Compound; Theory; Remark; Unrelaxed work of separation [J/m²]
AuZr on amorphous HfO2; ML-r²SCAN; a learned potential made the glass; 3.0
La₃Zn/a-HfSiO₄; ML-r²SCAN; a learned potential made the glass; 2.7
AuPt/a-ZrO₂, interfacial oxygen 2 nm⁻²; ML-r²SCAN; a learned potential made the glass; 1.9
Os₃Ag/a-HfO₂; ML-r²SCAN; a learned potential made the glass; 1.1
crystalline TiWC₂/a-SiO₂; ML-r²SCAN; a learned potential made the glass; 0.7
crystalline MoSiC₂/a-ZrO₂; ML-r²SCAN; a learned potential made the glass; 1.9
Hf₃V/a-HfSiO₄; ML-r²SCAN; a learned potential made the glass; 3.2
BiMo on amorphous ZrO2 with 7 O/nm² between them; ML-r²SCAN; a learned potential made the glass; 2.1
crystalline RuTa/a-ZrO₂, interfacial oxygen 2 nm⁻²; ML-r²SCAN; a learned potential made the glass; 3.7
CdGa/a-Al₂O₃, interfacial oxygen 4.5 nm⁻²; ML-r²SCAN; a learned potential made the glass; 2.5
Ti₃Ta/a-Al₂O₃, interfacial oxygen 4.5 nm⁻²; ML-r²SCAN; a learned potential made the glass; 2.9
Cu3Ga on amorphous HfO2 with 4.5 O/nm² between them; ML-r²SCAN; a learned potential made the glass; 2.9
largely disordered RuPt on amorphous ZrO2 with 2 O/nm² between them; ML-r²SCAN; a learned potential made the glass; 2.1
Pt₃Au/a-HfO₂, interfacial oxygen 4.5 nm⁻²; ML-r²SCAN; a learned potential made the glass; 2.2
Ag₃Hf/a-HfO₂; ML-r²SCAN; a learned potential made the glass; 1.6
CoGa/a-HfSiO₄; ML-r²SCAN; a learned potential made the glass; 0.4